Surrogate-model predictions

[ML-predicted HSE06] silicon, interstitial F next to interstitial Fe: binding energy (attraction positive) for F_i(+1) + Fe_i(0) → F_i–Fe_i(+1) = 0.45 eV
[surrogate HSE06] bulk 2H-MoS2, Zn on Mo's site next to interstitial O: equilibrium binding energy at the valence band's top = 0.45 eV
[ML-HSE06] C (space group Fd-3m), interstitial Co next to interstitial vanadium (V, which isn't a vacancy): binding energy E_b (positive if bound) for neutral defects = 2.77 eV
[ML-hybrid DFT (HSE06)] MgO (magnesium oxide), interstitial Li atom adjacent to an interstitial vanadium atom: E_bind for neutral pair from neutral constituents (positive means attraction) = 0.55 eV
[estimated HSE06] bixbyite In2O3, Se_O substitution next to Zr substituting for In: equilibrium binding energy at the conduction band's bottom = -0.14 eV
[ML-HSE06] wurtzite AlN, Cd-on-Al substitution with Ge substituting for Al as its nearest neighbour: Fermi-level-dependent binding energy at mid-gap = 0.59 eV
[estimated HSE06] monoclinic HfO2, single Cr interstitial with an extra Ni atom between lattice sites as its nearest neighbour: pair binding energy for a Fermi level at mid-gap = 0.16 eV
[ML-estimated HSE06] 4H-SiC, K interstitial in the first coordination shell of O on the C sublattice: neutral-state association energy = 1.03 eV